Machine-learning estimates, not calculations

We ran ML-predicted HSE06 on the 1NN complex of Lu occupying one Hf site with As substituting for O in m-HfO2 and found that its E_B (neutral) is 2.41 eV.